Cu2SnTe3(010)/SrO2(001) interface / ML-r²SCAN+rVV10 with HSE06 band edges (remark: this method failed a lab check) / electron barrier 3.0 eV
PtSn2(111)/NaCl(100) interface, lattice match 2 / ML-r²SCAN+rVV10 with HSE06 band edges (remark: this method failed a lab check) / electron barrier 3.0 eV